Surrogate-model predictions

We ran ML-HSE06 on Ta on Hf's site next to interstitial Cr in HfO2 (Pca21) (remark: shallow levels aren't counted) and found that its (3+/2+) thermodynamic transition level above the valence band edge is 2.88 eV.
We ran estimated HSE06 on a vacancy of Mo next to interstitial Cr in 2H-MoS2 (P63/mmc) (remark: shallow levels aren't counted) and found that its (-/2-) thermodynamic transition level above the valence band edge is 1.38 eV.
We ran ML-HSE06 on a vacancy–Sn defect pair ($\mathrm{V_{O}}$–$\mathrm{Sn_{Al}}$) in sapphire (Al$_2$O$_3$) (remark: shallow levels aren't counted) and found that its (2-/3-) thermodynamic transition level above the valence band edge is 7.76 eV.
We ran ML-estimated HSE06 on a Cu–S defect pair ($\mathrm{Cu_{i}}$–$\mathrm{S_{C}}$) in 4H-SiC (P6$_3$mc) (remark: shallow levels aren't counted) and found that its (+/0) thermodynamic transition level above the valence band edge is 2.92 eV.
When a Se–Al defect pair ($\mathrm{Se_{S}}$–$\mathrm{Al_{W}}$) in tungstenite (WS$_2$) (P6$_3$/mmc) is calculated with ML-predicted HSE06 (remark: shallow levels aren't counted), the (-/2-) thermodynamic transition level above the valence band edge is 0.56 eV.
When a Li–H defect pair ($\mathrm{Li_{i}}$–$\mathrm{H_{i}}$) in diamond cubic Si is calculated with estimated HSE06 (remark: shallow levels aren't counted), the (2+/0) thermodynamic transition level above the valence band edge is 0.09 eV.
We ran ML-estimated HSE06 on a H–Ba defect pair ($\mathrm{H_{i}}$–$\mathrm{Ba_{Zr}}$) in monoclinic ZrO$_2$ (P2$_1$/c) (remark: shallow levels aren't counted) and found that its (+/-) thermodynamic transition level above the valence band edge is 1.44 eV.
When an I–As defect pair ($\mathrm{I_{O}}$–$\mathrm{As_{Hf}}$) in ordered Hf$_{0.5}$Zr$_{0.5}$O$_2$ (Pc) (an ordered alloy) is calculated with ML-HSE06 (remark: shallow levels aren't counted), the (2-/4-) thermodynamic transition level above the valence band edge is 5.18 eV.
We ran ML-predicted HSE06 on a H–Mo defect pair ($\mathrm{H_{i}}$–$\mathrm{Mo_{Ga}}$) in wurtzite GaN (remark: shallow levels aren't counted) and found that its (3+/2+) thermodynamic transition level above the valence band edge is 0.83 eV.
We ran ML-estimated HSE06 on the complex formed by the vanadium interstitial and N incorporated on the P sublattice in zinc-blende InP (remark: shallow levels aren't counted) and found that its (3+/2+) thermodynamic transition level above the valence band edge is 0.31 eV.
We ran ML-predicted HSE06 on a Co–vacancy defect pair ($\mathrm{Co_{i}}$–$\mathrm{V_{Mg}}$) in rock-salt MgO (remark: shallow levels aren't counted) and found that its (2+/+) thermodynamic transition level above the valence band edge is 0.54 eV.
When a Re–B defect pair ($\mathrm{Re_{La}}$–$\mathrm{B_{La}}$) in rhombohedral LaAlO$_3$ (R-3c) is calculated with ML-predicted HSE06 (remark: shallow levels aren't counted), the (2+/+) thermodynamic transition level above the valence band edge is 2.69 eV.